Estimates for ideal, clean interfaces

trigonal PdTe<sub>2</sub>(0001)/cubic PbS(100) junction by ML-r2SCAN+rVV10 (remark: this method failed a lab check: work of separation) → work per unit area to separate the interface into two free surfaces 0.44 J m-2